Within ML-r2SCAN and r2SCAN+rVV10, monoclinic Pu₂YRb₃Te₆ (space group C2/m, monoclinic) is found to have an εs of 11.7.
monoclinic Ga₂K₂As₂O₇ (space group P2₁/c, monoclinic) was studied in ML-DFT (r2SCAN), where its εs equals 7.0.
rhombohedral IrCrF₆ (space group R-3, rhombohedral) was studied in ML-r2SCAN+U and HSE06, where its εs equals 5.07.
Within ML-r2SCAN and r2SCAN+rVV10, orthorhombic LiBa₂AsSe₃S₉ (space group P2₁2₁2₁, orthorhombic) is found to have an εs of 9.6.
rhombohedral Ni₃Mg₅O₈ (space group R-3m, rhombohedral) was studied in ML-r2SCAN+U and HSE06, where its εs equals 10.1.
orthorhombic Sn₂GeRuS₄ (space group Pmmn, orthorhombic) was studied in ML-r2SCAN and r2SCAN+rVV10, where its εs equals 27.0.
Within ML-DFT (r2SCAN), tetragonal Ag₃KS₂ (space group P-4m2, tetragonal) is found to have an εs of 13.5.
orthorhombic MoNd₃O₇ (space group Cmcm, orthorhombic) was studied in ML-r2SCAN+U+rVV10, with HSE06's ε∞, where its εs equals 46.6.